Machine-learning estimates, not calculations

Q: What does estimated r2SCAN+rVV10 give for a Pd2B (110)/Cs2SnCl6 (111) stack (remark: this method failed a lab check: work of separation)?
A: The work of separation (WoS) is 0.57 J/m2.

Q: What does estimated r2SCAN+rVV10 give for a RbSmO2 (0001)/SrIn2P2 (0001) stack?
A: The work of separation (WoS) is 0.46 J/m2.

Q: What does estimated r2SCAN+rVV10 give for P6/mmm NdGa2(10-11) on P42/mnm IrO2(110)?
A: The work of separation (WoS) is 3.61 J/m2.

Task: estimate the estimated r2SCAN+rVV10 result for Pb (111) on top of MoSi2 (101) (remark: this method has passed no lab check, and failed one on pairs that react).
Answer: interfacial cleavage energy 1.49 J/m2

Task: estimate the estimated r2SCAN+rVV10 result for a Zr5Si3 (10-11)/Pd (111) stack.
Answer: work of separation (WoS) 4.43 J/m2

Q: What does estimated r2SCAN+rVV10 give for a VNi3 (112)/Ba3V2O8 (0001) stack (remark: this method failed a lab check: work of separation)?
A: The work of separation (WoS) is 0.91 J/m2.

Q: What does estimated r2SCAN+rVV10 give for a B13C2 (0001)/LaSn3 (111) stack?
A: The work of separation (WoS) is 2.11 J/m2.

Q: What does estimated r2SCAN+rVV10 give for a LaRu2 (100)/Ca4Sb2O (001) stack (remark: this method failed a lab check: work of separation)?
A: The work of separation (WoS) is 1.38 J/m2.

Q: What does estimated r2SCAN+rVV10 give for an YGe (001)/Al (100) stack?
A: The work of separation (WoS) is 1.69 J/m2.

Task: estimate the estimated r2SCAN+rVV10 result for a hexagonal NbN (10-10)/tetragonal BaTiO3 (100) stack (remark: this method failed a lab check: work of separation).
Answer: work of separation (WoS) 1.83 J/m2

Q: What does estimated r2SCAN+rVV10 give for a ZrRh3 (100)/ZnFe2O4 (100) stack (remark: this method failed a lab check: work of separation)?
A: The work of separation (WoS) is 3.01 J/m2.

Q: What does estimated r2SCAN+rVV10 give for a Ta3B2 (100)/SiC (110) [F-43m] stack (remark: this method failed a lab check: work of separation)?
A: The work of separation (WoS) is 3.82 J/m2.